# A fitted model's guesses (not simulated directly)

We ran ML-DFT (r2SCAN) on a (10-2)-oriented surface of Y<sub>3</sub>RuSe (P2<sub>1</sub>/m) and found that its surface energy γ is 0.80 J/m².
When Mo<sub>7</sub>C<sub>2</sub> (Pmn2<sub>1</sub>) is calculated with ML-DFT (r2SCAN), the orientation-averaged linear expansion coefficient α(300 K) is 5.6 ppm/K.
We ran ML-r2SCAN+rVV10 on cubic LiGa(100) on cubic titanium nitride (100) (remark: this method failed a lab check) and found that its work of separation is 1.19 J/m².
When the dititanium nitride/aluminum arsenide (001) interface is calculated with ML-DFT (r2SCAN), the specific interfacial energy is 1.13 J/m².
We ran ML-DFT-PBEsol on Sc<sub>4</sub>ZnIn<sub>2</sub>Cu<sub>8</sub> (Cmmm) and found that its modulus of elasticity in shear is 45.4 GPa.
We ran ML-DFT (r2SCAN) on Sm<sub>3</sub>AlO<sub>6</sub> (R-3) and found that its average electron effective mass is 1.22 m₀.
We ran ML-hybrid DFT (HSE06) on YTmVBiO<sub>7</sub> (P2<sub>1</sub>/c) and found that its optical dielectric constant is 4.55.
When a hydrogen interstitial in YN (Fm-3m) (in the growth environment that most promotes this defect) is calculated with ML-r2SCAN with HSE06 band edges (remark: further charges may be stable), the E<sub>form</sub> (E<sub>F</sub> at midgap) is 0.46 eV.